A fitted model's guesses for real and hypothetical materials (not first-principles results).

| Compound | Symmetry | Theory | Result |
|---|---|---|---|
| BKO2 | P21/c, #14 | ML-DFT-r2SCAN | electronic contribution to the dielectric constant 2.3 |
| scheelite AsErO4 | - | ML-DFT-r2SCAN | electronic part of the relative permittivity at the r²SCAN level 3.7 |
| In2SiO5 | Cmcm | ML-DFT-r2SCAN | electronic contribution to the dielectric constant 3.5 |
| H4O10Ru3W | P3m1, #156 | ML-DFT-HSE06 | electronic contribution to the dielectric constant 5.7 |
| KPrTe2 | R-3m, #166 | ML-r²SCAN and r²SCAN+rVV10 | electronic contribution to the dielectric constant 6.1 |
| GeS | Cmcm, #63 | ML-HSE06, on the structure from rev-vdW-DF2 | ion-clamped dielectric constant from the HSE06 hybrid functional 15 |
| Y3AsSe6 | Cmc21 | ML-DFT-HSE06 | electronic contribution to the dielectric constant 7.9 |
| C12H24Br2SrN6O7 | C2, #5 | ML-r²SCAN and r²SCAN+rVV10 | electronic contribution to the dielectric constant 2.6 |